Machine-learning estimates, not calculations

We ran ML-HSE06 on the Nb_Zn-H_i pair in wurtzite ZnO and found that its complex binding energy, Nb_Zn(+3) + H_i(+1) → Nb_Zn–H_i(+4) is -1.23 eV.